Estimates for ideal, clean interfaces

Compound & Method & Remark & Result \\
\hline
CaF$_{2}$(110) covered by AgCuS(010) & estimated r2SCAN+rVV10 & - & work per unit area to separate the interface into two free surfaces 0.27 J/m² \\
NbAs(001) covered by LiPb(11-20) & estimated r2SCAN+rVV10 & - & work per unit area to separate the interface into two free surfaces 2.28 J/m² \\
NiAl(110) on orthorhombic perovskite-structured SrHfO$_{3}$(001) & estimated r2SCAN+rVV10 & this method failed a lab check: a work of adhesion's change between two substrates & reversible work per unit area to separate the interface into two free surfaces 1.45 J/m² \\
tetragonal HfO$_{2}$(100) covered by TiSi$_{2}$(021) [Cmcm] & estimated r2SCAN+rVV10 & this method failed a lab check: work of separation & work per unit area to separate the interface into two free surfaces 0.98 J/m² \\